Rough figures, taken from calculations and perturbed at random

Q: What does approximate HSE06 give for a C atom occupying a B site in h-BN?
A: The 0/-1 level relative to the VBM is 5.13 eV.

Task: estimate the approximate HSE06 result for the C_O-Ti_Ga complex in β-Ga2O3 (remark: C_O–Ti_Ga(+6) has rearranged away from the named sites; C_O–Ti_Ga(+6) may not be converged; the host may rearrange around C_O–Ti_Ga(+5); C_O–Ti_Ga(+5) may not be converged; the host may rearrange around C_O–Ti_Ga(+6)).
Answer: +6/+5 thermodynamic level (from VBM) 0.61 eV

Q: What does approximate HSE06 give for the nearest-neighbour pair of the C_O substitutional defect and F substituting for O in α-Al2O3 (R-3c)?
A: The transition level for +3/+2 relative to the VBM is 3 eV.

Q: What does approximate HSE06 give for La substituting for Hf and La substituting for Hf side by side in Hf0.5Zr0.5O2 in hafnia's polar orthorhombic form, with Hf and Zr in alternate (001) planes (remark: the host may rearrange around La_Hf–La_Hf(+2); the host may rearrange around La_Hf–La_Hf(0); La_Hf–La_Hf can rearrange into a lower defect)?
A: The thermodynamic charge transition level (+2/0) from the valence band is 0.25 eV.

Task: estimate the approximate HSE06 result for Mg replacing a Ge atom in alpha-quartz GeO2 (P3121) (remark: the host may rearrange around Mg_Ge(0)).
Answer: E(0/-1) − E_VBM 2.19 eV

Task: estimate the approximate HSE06 result for a complex of Bi on the Si site and P on the Si site in silicon.
Answer: E(+2/+1) − E_VBM 1.04 eV

Task: estimate the approximate HSE06 result for magnesium in place of one aluminum atom beside calcium substituting for aluminum in wurtzite AlN (P63mc).
Answer: transition level above valence band (-1/-2) 2.09 eV

Task: estimate the approximate HSE06 result for a complex of substitutional aluminum on the silicon sublattice and an extra, interstitial copper atom in quartz (SiO2) (P3221) (remark: the host may rearrange around Al_Si–Cu_i(-2)).
Answer: location of ε(0/-2) above the valence band edge 6.25 eV

Q: What does approximate HSE06 give for a Re atom occupying a W site next to a missing W atom in 2H-WSe2?
A: The thermodynamic charge transition level (-1/-2) from the valence band is 0.52 eV.

Q: What does approximate HSE06 give for the 1NN complex of Zr on the Hf sublattice with the S_O substitutional defect in monoclinic HfO2 (remark: S_O–Zr_Hf(+6) has rearranged away from the named sites; S_O–Zr_Hf(+6) may not be converged)?
A: The (+6/+4) level measured from the valence band maximum is 1.19 eV.

Q: What does approximate HSE06 give for a complex of a vacant silicon site and interstitial hydrogen in Si2N2O (Cmc21) (remark: v_Si–H_i(-3) may not be converged)?
A: The -2/-3 thermodynamic level (from VBM) is 3.77 eV.

Task: estimate the approximate HSE06 result for Zn on In's site next to a vacancy of P in zinc-blende InP (F-43m).
Answer: position of the +2/0 level above the VBM 0.36 eV

Task: estimate the approximate HSE06 result for the first-neighbour pair formed by one Nb atom in place of a host Mo atom and substitutional P on the S site in molybdenite (MoS2) (P63/mmc).
Answer: transition level above valence band (-1/-2) 0.63 eV

Task: estimate the approximate HSE06 result for the C_Ge-F_i pair in germanium.
Answer: ε(+1/-1) referenced to the valence band edge 0.14 eV

Task: estimate the approximate HSE06 result for the Mg_Ga substitutional defect in the first coordination shell of Mg on the Ga sublattice in zinc-blende GaP.
Answer: thermodynamic charge transition level (-1/-2) from the valence band 0.44 eV

Task: estimate the approximate HSE06 result for an extra H atom between lattice sites in the first coordination shell of interstitial N in wurtzite GaN.
Answer: +2/+1 ionization level above the VBM 0.31 eV

Task: estimate the approximate HSE06 result for Cl on O's site next to Mg on Zr's site in monoclinic ZrO2 (P21/c) (remark: the host may rearrange around Cl_O–Mg_Zr(+1)).
Answer: thermodynamic +3/+1 level above the valence band -0.09 eV

Q: What does approximate HSE06 give for Ti on Si's site next to a vacancy of C in 4H-SiC?
A: The transition level above valence band (+2/+1) is 0.94 eV.

Task: estimate the approximate HSE06 result for a nearest-neighbor pair of a fluorine interstitial and sodium in place of one calcium atom in fluorite CaF2.
Answer: transition level above valence band (+1/0) 0.75 eV

Task: estimate the approximate HSE06 result for Li substituting for Be paired with an O vacancy in wurtzite BeO.
Answer: thermodynamic 0/-1 level above the valence band 5.26 eV

Q: What does approximate HSE06 give for the first-neighbour pair formed by Sn at a site normally held by Ga and substitutional W on the In site in InGaZnO4 (P2/m) (an ordered alloy) (remark: Sn_Ga–W_In(+4) can rearrange into a lower defect; Sn_Ga–W_In(+4) may not be converged; Sn_Ga–W_In(+3) can rearrange into a lower defect)?
A: The +4/+3 level relative to the VBM is 1.75 eV.

Task: estimate the approximate HSE06 result for a nearest-neighbor pair of C on the As site and As on the Ga site in ZB GaAs.
Answer: position of the 0/-1 level above the VBM 1.28 eV

Task: estimate the approximate HSE06 result for the F_O-V_O complex in cubic Y2O3 (Ia-3) (remark: at or just beyond a band edge in HSE06).
Answer: location of ε(-2/-3) above the valence band edge 6.6 eV

Task: estimate the approximate HSE06 result for an Al_Sn substitution in rutile SnO2.
Answer: energy of the +1/0 transition above the valence band top -0.08 eV